Values estimated by a neural network for possibly hypothetical materials (not simulated directly)

With ML-DFT-r2SCAN, we obtain for an amorphous SiO2/HfO2 gate stack with 75% B–25% Gd oxide dipole layer (remark: a learned potential made the glass; this method failed a lab check; the HfO2 is largely crystalline) a threshold shift of -0.263 V.
With ML-r2SCAN+rVV10, we obtain for VSi2(0001) with a Cu(001) overlayer (remark: this method failed a lab check) a work of separation of 3.35 J/m².
With ML-r2SCAN+rVV10, we obtain for Ag2 Hf1 Rb2 Te4 (I4/mmm, tetragonal) a hole mass of 0.60 m_e.
Calculations on Ba7 Cr8 Fe1 Ga2 Mg2 O37 (P1, triclinic) with ML-G0W0 with spin-orbit coupling yield a predicted band gap of 2.16 eV.
Calculations on the neutral point defect V_O in GaPO4 (gallium orthophosphate) (C2/m, monoclinic) (O-rich conditions) with ML-r2SCAN+U yield a defect formation energy of 4.36 eV.
Calculations on B3 Hf1 Sc2 Ta3 Zn8 (R3m, rhombohedral) with ML-DFT-r2SCAN yield a phonon-limited resistivity at 300 K of 37.2 μΩ cm.
Calculations on Se11 V9 (P63/m, hexagonal) with ML-DFT-r2SCAN (remark: without LO-TO splitting) yield a top optical phonon of 295 cm-1.
With ML-r2SCAN+rVV10, we obtain for Be2 Cl6 Hg1(001) (Pmmn, orthorhombic) an ionization energy of 7.96 eV.